Rough figures, taken from calculations and perturbed at random.

Estimated work of separation W_sep for cubic Ta (100)/cubic PbS (100) (remark: this method failed a lab check: work of separation) (approximate r2SCAN+rVV10): about 2.29 J m⁻².
For reference, the approximate r2SCAN with HSE06 band edges p-type Schottky barrier for the MoN/CdS (0001) interface (remark: this method failed a lab check: a barrier's change between two contacts on one III–V crystal; this method failed a lab check: a barrier's change between two nitrides or other such compounds on Si or Ge) is 2.25 eV.
For GaAs/In0.3125Al0.5Ga0.1875P on GaAs(001), the CBO (second layer relative to the first layer) expected from approximate HSE06 with spin–orbit coupling is about -0.1 eV.
In the case of Bi in place of N at the interface of Al0.25Ga0.75N on GaN(0001) (2.85×10¹⁴ per cm²), the E(N site, 1st atomic layer of Al0.25Ga0.75N) − E(main interface site) from approximate r²SCAN is 0.17 eV.
With exchange and correlation described by approximate PBE0, the (−/2−) defect level above the top of the valence band for the Sc-Ti pair (ScHf–TiHf) in ordered Hf0.5Zr0.5O2 (Pc, ordered arrangement of the alloy atoms) is about 4.21 eV.
